These calculated values have been blurred a little, so none is exact

According to approximate HSE06, the (H_i + H_i) complex in bixbyite Y2O3 has a (-2/0) defect level above the top of the valence band of 3.88 eV.

At the approximate HSE06 level, the (Vac_O + N_O) complex in alpha-quartz GeO2 (remark: N_O–v_O(0) has rearranged away from the named sites; N_O–v_O(-1) has rearranged away from the named sites) shows a (-1/0) defect level above the top of the valence band of 4.4 eV.

According to approximate HSE06, the (N_O + Cl_O) complex in baddeleyite (ZrO2) (remark: Cl_O–N_O(+6) may not be converged; Cl_O–N_O(+5) may not be converged) has a (+5/+6) defect level above the top of the valence band of 0.57 eV.

According to approximate HSE06, the (S_C + S_C) complex in cubic diamond (C) has a (+1/+2) defect level above the top of the valence band of 2.6 eV.

At the approximate HSE06 level, the (Vac_N + Vac_Al) complex in AlN shows a (-2/-1) defect level above the top of the valence band of 2.85 eV.

According to approximate HSE06, the (Cl_C + C_Si) complex in 4H-SiC (remark: C_Si–Cl_C can rearrange into a lower defect) has a (+1/+2) defect level above the top of the valence band of 1.77 eV.

According to approximate HSE06, the (N_O + F_O) complex in zircon-type HfSiO4 has a (0/+1) defect level above the top of the valence band of 1.74 eV.

At the approximate HSE06 level, the (N_O + Mo_In) complex in cubic In2O3 (remark: the host may rearrange around Mo_In–N_O(+7); Mo_In–N_O(+7) may not be converged; the host may rearrange around Mo_In–N_O(+4)) shows a (+4/+7) defect level above the top of the valence band of 0.21 eV.

At the approximate HSE06 level, the (In_Ga + Cd_Ga) complex in GaN shows a (0/+1) defect level above the top of the valence band of 0.01 eV.

According to approximate HSE06, the (Vac_Ge + P_Si) complex in zincblende Si0.5Ge0.5 (alloy with ordered site occupancy) (remark: P_Si–v_Ge(+1) can rearrange into a lower defect; P_Si–v_Ge(0) can rearrange into a lower defect; at or just beyond a band edge in HSE06) has a (0/+1) defect level above the top of the valence band of 0.23 eV.

At the approximate HSE06 level, the (P_In + O_P) complex in InP shows a (+1/+3) defect level above the top of the valence band of 0.38 eV.

According to approximate HSE06, O on As's site next to a vacancy of As in zinc-blende AlAs (space group F-43m) (remark: the host may rearrange around O_As–v_As(+2); the host may rearrange around O_As–v_As(+1); O_As–v_As can rearrange into a lower defect) has a (+1/+2) defect level above the top of the valence band of 0.5 eV.

At the approximate HSE06 level, the (Ta_Hf + Ga_Hf) complex in ordered Hf0.5Zr0.5O2 (space group Pc) (alloy with ordered site occupancy) (remark: some electrons of Ga_Hf–Ta_Hf(-4) may be the host's own; the host may rearrange around Ga_Hf–Ta_Hf(-4)) shows a (-4/-2) defect level above the top of the valence band of 5.2 eV.

According to approximate HSE06, the (Vac_O + Ge_La) complex in hexagonal La2O3 (space group P-3m1) has a (-3/-1) defect level above the top of the valence band of 4.14 eV.

At the approximate HSE06 level, the (Ca_La + Ca_La) complex in rhombohedral LaAlO3 shows a (-1/0) defect level above the top of the valence band of 0.58 eV.

At the approximate HSE06 level, the (H_i + O_P) complex in GaP shows a (0/+2) defect level above the top of the valence band of 0.59 eV.